Surrogate-model predictions

ML-HSE06 gives the Pt_Si substitutional defect adjacent to F on the C sublattice in 4H-SiC (P63mc) an energy lowering upon pairing, F_C(+1) + Pt_Si(-1) → F_C–Pt_Si(0) of 3.01 eV.